Properties predicted by machine learning for known or invented materials (not simulated directly)

ZnHfSb₂ (110) surface [I-42d, tetragonal] by ML-r2SCAN meta-GGA -> surface energy per unit area 0.6 J/m2
GeClF3 [Cmc21], (110) surface by ML-r2SCAN+rVV10 -> surface energy per unit area 0.1 J/m2
SrPb2Bi2 [Cmcm], (010) surface by ML-r2SCAN meta-GGA -> surface energy per unit area 0.3 J/m2
ThSiO4 [C2/c], (121) surface by ML-r2SCAN meta-GGA -> surface energy per unit area 1.1 J/m2
Be₃Zn₃P₄ (101) surface [Pm, monoclinic] by ML-r2SCAN+rVV10 -> surface energy per unit area 0.7 J/m2
Ga₃ZrO₆ (310) surface [C2/m, monoclinic] by ML-r2SCAN meta-GGA -> surface energy per unit area 0.8 J/m2
CaCu₂Zn₅ (103) surface [Immm, orthorhombic] by ML-r2SCAN meta-GGA -> surface energy per unit area 1.0 J/m2
AcSiBO5 [P3121], (10-11) surface by ML-r2SCAN meta-GGA -> surface energy per unit area 1.0 J/m2